Estimates, from a fitted model

# ML-estimated band gap [eV]; ML-estimated thermal conductivity [W/(cm K)]
Ag6PClSe5, 1.59 0.00226
Li2EuGeO4 (P3121, #152), 2.78 0.0334
Cu0.78In0.45Ga0.55Se2, 1.31 0.0297
P63/mmc Li3Sb0.8As0.2, 1.44 0.0283
CsN3S2O12, 3.97 0.0156
GdMg3P3, 1.37 0.0369
Ba2HgTe5, 0.95 0.00475
Ga3Si0.97Al0.03Ag3Se8, 2.21 0.00479